Surrogate-model predictions for possibly hypothetical materials (not first-principles results)

Calculations on monolayer SnS2 on Cd(0001) with ML-r²SCAN+rVV10 yield a work of separation without relaxation of 0.5 J/m².

With ML-r²SCAN+rVV10, we obtain for a NiTe$_{2}$ contact to 1L-MoSe$_{2}$ a work of separation without relaxation of 0.3 J/m².

Calculations on a Mg(10$\bar{1}$0) contact to 1L-antimonene with ML-r²SCAN+rVV10 yield a work of separation without relaxation of 0.6 J/m².

Calculations on a CoSi$_{2}$(111) contact to 1L-WS$_{2}$ with ML-r²SCAN+rVV10 yield a work of separation without relaxation of 0.4 J/m².

Calculations on an Ir(111) contact to 1L-MoSe$_{2}$ with ML-r²SCAN+rVV10 yield a work of separation without relaxation of 1.2 J/m².

With ML-r²SCAN+rVV10, we obtain for monolayer ZrSe3 on Cu(110) a work of separation without relaxation of 1.6 J/m².

Calculations on a HfN(100) contact to 1L-TiS$_{3}$ with ML-r²SCAN+rVV10 yield a work of separation without relaxation of 3.5 J/m².

Calculations on a CoSi$_{2}$(110) contact to 1L-GeS with ML-r²SCAN+rVV10 yield a work of separation without relaxation of 1.8 J/m².

With ML-r²SCAN+rVV10, we obtain for a Mo(110) contact to 1L-BiOCl a work of separation without relaxation of 0.9 J/m².

Calculations on a Mo(110) contact to 1L-InSe with ML-r²SCAN+rVV10 yield a work of separation without relaxation of 4.1 J/m².

With ML-r²SCAN+rVV10, we obtain for a Rh(100) contact to 1L-ZrNCl a work of separation without relaxation of 0.5 J/m².

With ML-r²SCAN+rVV10, we obtain for a Ru(11$\bar{2}$0) contact to 1L-PtSe$_{2}$ a work of separation without relaxation of 3.9 J/m².

With ML-r²SCAN+rVV10, we obtain for an Os(10$\bar{1}$0) contact to 1L-GeSe a work of separation without relaxation of 3.7 J/m².

Calculations on a NbC(100) contact to 1L-SnO with ML-r²SCAN+rVV10 yield a work of separation without relaxation of 0.7 J/m².

Calculations on a CoSi$_{2}$(110) contact to 1L-GaTe with ML-r²SCAN+rVV10 yield a work of separation without relaxation of 0.6 J/m².

Calculations on a Mo(110) contact to 1L-ZrS$_{3}$ with ML-r²SCAN+rVV10 yield a work of separation without relaxation of 5.0 J/m².